These calculated values have been blurred a little, so none is exact.

What does approximate r2SCAN+rVV10 with HSE06 band edges give for the conduction offset (film less substrate) of cubic GaAs (110) on monoclinic ZrMo2O8 (001)? about 0.77 eV.
[approximate r²SCAN] The binding energy (positive if they attract) (Cl_Se(+1) + v_Se(-1) → Cl_Se–v_Se(0)) for the V_Se-Cl_Se associate in 2H-tungsten diselenide is about 0.58 eV.
The table lists the approximate HSE06 binding energy (positive if they attract) (Cl_O(+1) + Zn_Cu(+1) → Cl_O–Zn_Cu(+2)) for Cl on O's site next to Zn on Cu's site in Cu2O (Pn-3m) (remark: Cl_O–Zn_Cu(+2) is lower with its parts further apart) as -0.61 eV.
Based on approximate HSE06, the migration barrier (in all three dimensions) for O migration by the vacancy mechanism in Si (Fd-3m, diamond-cubic, on Si's site, paired with a vacancy of Si, charge 0, unpaired electrons: 2) (remark: If the spin changes on the way, to 0 unpaired electrons, the barrier in r2SCAN could be as low as 1.97 eV; If the spin changes on the way, to 0 unpaired electrons, the barrier in HSE06 could be as low as 2.16 eV; In r2SCAN, in the smaller cell, this record's own spin lies at only 1.89 eV at the highest saddle of the path with 0 unpaired electrons) is estimated at about 2.2 eV.
Approximate r2SCAN+rVV10 with HSE06 band edges | TaN (10-11) (P-6m2)/monoclinic Y2S3 (10-1) (remark: this method failed a lab check: a barrier's change between two metals on one substrate) | hole barrier | about 2.16 eV
For the migration barrier (along [0 0 1]) for migration of the Fe interstitial in silicon nitride (P63/m, hexagonal, β-phase, q=0, unpaired electrons: 2), the approximate HSE06 value is 0.1 eV.
Question: For the H_i-V_N associate in aluminum nitride (remark: the atom fills the vacancy), what is the metastable transition level above valence band (+2/+1) in approximate r²SCAN? Answer: 2.87 eV.
With the approximate r2SCAN+rVV10 functional, the work of separation for cubic Rb2O (110) on a tetragonal PdS (110) substrate works out to 0.91 J/m².
The segregation energy from the bulk for B for Si in plane 2 (site 1, with 2 Ge and 2 Si as neighbours) at a contact of amorphous Ti0.33(Si,Ge)0.67 on Si0.5Ge0.5, sample 2, according to approximate HSE06 + SOC, is about -0.1 eV.
Within approximate r²SCAN, the migration barrier (along [0 1 0]) for migration of the Pd interstitial in yttrium fluoride (Pnma, orthorhombic, orthorhombic, q=+2, unpaired electrons: 2) (remark: If the spin changes on the way, to 0 unpaired electrons, the barrier in HSE06 could be as low as 1.63 eV) comes to about 1.57 eV.
